{"formula": "film of orthorhombic NbB(010) on tetragonal InPS4(100)", "xc": "ML-r2SCAN+rVV10", "remark": "this method failed a lab check", "work of separation [J/m²]": 3.05}
{"formula": "C3Lu2N6", "sg": "C2/m", "xc": "ML-DFT (r2SCAN)", "remark": "without LO-TO splitting", "highest zone-center phonon [cm-1]": 2160}
{"formula": "BaSrSn4O4P4", "sg": "P1", "xc": "ML-hybrid DFT (HSE06)", "predicted band gap [eV]": 1.93}
{"formula": "GeMnNi2O6", "sg": "R-3", "xc": "ML-hybrid DFT (HSE06)", "electronic permittivity": 5.72}